# ML estimates for known or invented materials

ML-r2SCAN meta-GGA gives Ti4GeC3 MAX phase a K0 of 204 GPa.
ML-r2SCAN meta-GGA predicts that Sr4Sc3O10 (I4/mmm) has a K0 of 125 GPa.
ML-r2SCAN+rVV10 gives LaRhAuZn intermetallic (Pmma) a K0 of 97 GPa.
ML-r2SCAN meta-GGA predicts that La3HfGe7Te2C (R-3m) has a K0 of 65 GPa.
ML-r2SCAN meta-GGA gives CuAgBIrPdO6 (P2) a K0 of 170 GPa.
ML-r2SCAN+rVV10 gives Rb4Np2ZnSn2Te10 (P-1) a K0 of 22 GPa.
ML-r2SCAN+U+rVV10 predicts that NiVO(PO4)2 (Pnma) has a K0 of 57 GPa.
ML-r2SCAN meta-GGA predicts that the lithium rhodium platinum silicide LiRhPtSi (P4mm) has a K0 of 180 GPa.
ML-r2SCAN meta-GGA gives ZnNi4 (I4/m) a K0 of 196 GPa.
ML-r2SCAN meta-GGA gives the scandium palladium germanide Sc3Pd4Ge2 (P-62m) a K0 of 133 GPa.
ML-r2SCAN+rVV10 gives the indium scandium telluride InSc3Te6 (R3m) a K0 of 32 GPa.
ML-r2SCAN meta-GGA predicts that K2Ni(CN)4 (P21/c) has a K0 of 17 GPa.
ML-r2SCAN meta-GGA gives Ca5Sc12In2Ga5Cu2 (P1) a K0 of 56 GPa.
ML-r2SCAN meta-GGA predicts that Ca7Ge3W24S3N2 (P4mm) has a K0 of 136 GPa.
ML-r2SCAN+U gives the calcium titanium oxide Ca2TiO4 (Immm) a K0 of 147 GPa.
ML-r2SCAN+rVV10 predicts that CoNb3Te4 (P63/mmc) has a K0 of 92 GPa.